Machine-learning estimates, not calculations

θ-Al2O3, complex of a C atom at an interstitial site and interstitial Fe
functional: ML-estimated HSE06
binding energy (positive if they attract) (Fermi level at mid-gap): 0.92 eV

wurtzite GaN, S_N substitutional defect adjacent to an interstitial K atom
functional: surrogate HSE06
binding energy for E_F pinned at mid-gap: -0.45 eV

c-Si, nearest-neighbour pair of the Pd_Si substitutional defect and the Ga-on-Si substitution
functional: ML-predicted HSE06
binding energy when E_F lies at the conduction band's bottom: 0.08 eV

β-Ga2O3 [C2/m], interstitial N in the first coordination shell of As substituting for Ga
functional: ML-estimated HSE06
binding energy (Fermi level at the host's own trapped hole's level): -1.52 eV

tetragonal GeO2, interstitial Na atom immediately neighbouring substitutional Sb on the Ge site
functional: ML-estimated HSE06
binding energy associated with Sb_Ge(+1) + Na_i(+1) → Sb_Ge–Na_i(+2): -0.36 eV

anatase TiO2, N on O's site next to Si on Ti's site
functional: ML-estimated HSE06
binding energy with pair and constituents neutral: 0.35 eV

cubic BN, Co interstitial beside substitutional In on the B sublattice
functional: surrogate HSE06
energy released by the reaction In_B(0) + Co_i(+2) → In_B–Co_i(+2): 0.19 eV

monoclinic ZrO2, Ba on Zr's site next to interstitial Be
functional: ML-predicted HSE06
binding energy for all-neutral constituents: 6.58 eV